# Approximate values from a learned model

ML-r2SCAN with HSE06 band edges predicts that Sc2Pt on diamond(110) (remark: this method failed a lab check) has a φ$_{Bn}$ of 4.3 eV.